Surrogate-model predictions

| Formula | Theory | Remark | Work of separation [J/m²] |
|---|---|---|---|
| I-42m Cu2CdGeTe4(001) on P4/nmm LaOBr(001) | ML-predicted r2SCAN+rVV10 | - | 0.34 |
| Cmcm LaRh(010) deposited on I4/mcm W$_2$B(211) | ML-predicted r2SCAN+rVV10 | - | 2.83 |
| Cmcm NbB(001) deposited on P6$_3$/mmc AuSn(0001) | ML-predicted r2SCAN+rVV10 | - | 2.75 |
| Im-3m W(110) deposited on Pmn2$_1$ Ag$_3$PS$_4$(100) | ML-predicted r2SCAN+rVV10 | this method failed a lab check: work of separation | 2.61 |
| P63/mmc Cd(10-11) on R-3c ScBO3(10-14) | ML-predicted r2SCAN+rVV10 | this method failed a lab check: work of separation | 0.49 |
| F-43m InSb(111)A on P63/mmc BaAgSb(11-20) | ML-predicted r2SCAN+rVV10 | - | 0.94 |
| Fm-3m Cu(110) on Pm-3m TbHg(100) | ML-predicted r2SCAN+rVV10 | - | 3.12 |
| Pm-3m CuAu$_3$(110) deposited on F-43m BP(110) | ML-predicted r2SCAN+rVV10 | this method failed a lab check: work of separation | 1.93 |
| Pm-3m RuAl(100) deposited on Pna2$_1$ ZnCl$_2$(010) | ML-predicted r2SCAN+rVV10 | this method failed a lab check: work of separation | 1.75 |
| Li(110) on SrO(110) (rock salt structure) | ML-predicted r2SCAN+rVV10 | this method failed a lab check: a work of adhesion's change between two substrates | 1.45 |
| Pa-3 PdAs$_2$(100) deposited on R-3m NiCl$_2$(0001) | ML-predicted r2SCAN+rVV10 | this method failed a lab check: work of separation | 0.25 |
| I4/mmm NbGa3(001) on Cmcm Sr2Ta2O7(010) | ML-predicted r2SCAN+rVV10 | this method failed a lab check: work of separation | 0.96 |
| Bi(0001) on TaN-ended Ta2N(10−11) (ε-Fe2N structure) | ML-predicted r2SCAN+rVV10 | this method has passed no lab check, and failed one on pairs that react | 1.32 |
| I4/mcm Mo$_2$B(101) deposited on Fm-3m TaC(100) | ML-predicted r2SCAN+rVV10 | - | 3.45 |
| I4/mcm CoSn2(110) on Pnma Cs2S(001) | ML-predicted r2SCAN+rVV10 | this method failed a lab check: work of separation | 0.78 |
| F-43m ScPdSb(110) on C2221 Y3TaO7(100) | ML-predicted r2SCAN+rVV10 | - | 1.66 |
| Pnma Fe$_3$C(010) deposited on Pm-3m HoHg(110) | ML-predicted r2SCAN+rVV10 | - | 2.9 |
| P6$_3$/mcm Hf$_5$Ge$_3$(0001) deposited on R-3c FeBO$_3$(0001) | ML-predicted r2SCAN+rVV10 | this method failed a lab check: work of separation | 2.82 |
| P4$_3$2$_1$2 Cu$_2$S(101) deposited on Pnma LaInO$_3$(001) | ML-predicted r2SCAN+rVV10 | - | 0.96 |
| Fd-3m Ti$_2$C(110) deposited on I-43d Sc$_4$C$_3$(110) | ML-predicted r2SCAN+rVV10 | this method failed a lab check: work of separation | 3.25 |
| F-43m ZnTe(110) deposited on P6$_3$mc InN(11-20) | ML-predicted r2SCAN+rVV10 | - | 0.95 |
| Fd-3m NdPt$_2$(110) deposited on P4/nmm CaHCl(001) | ML-predicted r2SCAN+rVV10 | this method failed a lab check: work of separation | 0.5 |
| P4/mmm MnPt(110) deposited on Pm-3m LaCd(111) | ML-predicted r2SCAN+rVV10 | - | 2.72 |
| C2/c ZrMo$_2$O$_8$(20-1) deposited on P-3m1 La$_2$O$_3$(0001) | ML-predicted r2SCAN+rVV10 | - | 1.5 |
| Pm-3m FeRh(110) on R-3 ZnTiO3(10-14) | ML-predicted r2SCAN+rVV10 | this method failed a lab check: work of separation | 2 |
| Im-3m Mo(111) deposited on P-4m2 Si$_3$Ge(110) [diamond structure (100)] | ML-predicted r2SCAN+rVV10 | this method failed a lab check: work of separation | 4.15 |
| P2/c GdTaO$_4$(001) deposited on Fm-3m K$_2$Se(110) | ML-predicted r2SCAN+rVV10 | - | 0.73 |
| I4/mmm TiAl3(112) on I4/mmm Mn2Au(110) | ML-predicted r2SCAN+rVV10 | - | 3.09 |
| P6$_3$/mmc Zr(10-11) deposited on R3m CsGeI$_3$(11-20) | ML-predicted r2SCAN+rVV10 | this method failed a lab check: work of separation | 2.06 |
| Pm-3m HoHg(110) deposited on I4$_1$/a BaMoO$_4$(101) | ML-predicted r2SCAN+rVV10 | this method failed a lab check: work of separation | 1.37 |
| P-6m2 WC(10-11) deposited on Cmcm CrB(021) | ML-predicted r2SCAN+rVV10 | - | 6.04 |
| Pm-3m ScRh$_3$(111) deposited on Pnma BaBr$_2$(001) | ML-predicted r2SCAN+rVV10 | this method failed a lab check: work of separation | 0.94 |